Values estimated by a neural network for known or invented materials:

ML-DFT-r2SCAN run on monoclinic Ga₄TiZrHf in C2/m, #12 finished: vibrational Helmholtz energy A_vib at 600 K = -153 meV/atom
ML-DFT-r2SCAN run on Y2CuInS5 in P1 finished: vibrational Helmholtz energy A_vib at 600 K = -143 meV/atom
ML-DFT-r2SCAN run on cubic Zn₄OS₃ in P4̄3m, #215 finished: vibrational Helmholtz energy A_vib at 600 K = -114 meV/atom
ML-r2SCAN+U run on rhombohedral Bi₃YSr₄O₁₂ in R3̄m, #166 finished: vibrational Helmholtz energy A_vib at 600 K = -113 meV/atom